These calculated values have been blurred a little, so none is exact

Compound  Space group  Case  Method  Remark  Result
C  Fd-3m  +1 state of Co(i), diamond-cubic, unpaired electrons: 2  approximate HSE06  -  migration barrier (in all three dimensions) 1.22 eV
cubic BN  -  Cl in interstitial configuration with charge -1  approximate HSE06  The final single points moved r2SCAN's barrier by +0.13 eV, so it depends on the k-points, or on which electronic state a run finds; At the highest saddle the closed shell isn't the lowest electronic state; If the spin changes on the way, to 2 unpaired electrons, the barrier in r2SCAN in the smaller cell could be as low as 2.69 eV  hopping barrier for long-range diffusion (in all three dimensions) 2.68 eV